Rough figures, taken from calculations and perturbed at random

One Ga atom in place of a host Zr atom adjacent to substitutional C on the O site in monoclinic ZrO2 was studied in approximate HSE06, where its transition level above valence band (+1/-3) equals 3.5 eV.
Within approximate HSE06, an oxygen atom at an interstitial site beside carbon replacing an aluminum atom in α-Al2O3 is found to have a thermodynamic +2/+1 level above the valence band of 1.37 eV.
Within approximate HSE06, the C_Si-Sn_Si pair in alpha-quartz SiO2 [P3221] is found to have a +1/0 level relative to the VBM of 0.85 eV.
Substitutional Cl on the C site with the N_C substitutional defect as its nearest neighbour in 4H-SiC was studied in approximate HSE06, where its +3/+2 ionization level above the VBM equals 1.67 eV.
Sr on Hf's site next to Y on Hf's site in monoclinic HfO2 was studied in approximate HSE06 (remark: the host may rearrange around Sr_Hf–Y_Hf(-1)), where its transition level above valence band (-1/-3) equals 1.66 eV.